Estimated by a model fitted to DFT

surrogate HSE06 predicts that the 1NN complex of Nb at a site normally held by Ga with an extra H atom between lattice sites in α-GaN (remark: shallow levels aren't counted) has a ε(+1/0) measured down from the conduction band edge of 0.63 eV.
surrogate HSE06 gives the Ba_Hf substitutional defect next to one O atom in an interstitial position in monoclinic HfO2 (remark: shallow levels aren't counted) a depth of the -2/-4 level below the CBM of 2.74 eV.
estimated HSE06 predicts that the Cl_N-Li_i complex in wurtzite AlN [P63mc] (remark: shallow levels aren't counted) has a transition level below conduction band (0/-1) of 0.05 eV.
estimated HSE06 gives indium on the zinc site paired with a nitrogen atom at an interstitial site in zinc-blende ZnSe [F-43m] (remark: shallow levels aren't counted) an energy of the +2/+1 transition below the conduction band bottom of 2.4 eV.
ML-estimated HSE06 gives Ba at a site normally held by Al and the N interstitial side by side in α-Al2O3 (remark: shallow levels aren't counted) a +1/0 level below the conduction band minimum of 6.21 eV.